Machine-learning estimates, not calculations

* TiSi(001) (FeB type) with a Pd(111) overlayer: estimated r²SCAN+rVV10 (remark: this method has passed no lab check, and failed one on pairs that react) ideal work of separation (W_sep) 4.19 J/m^2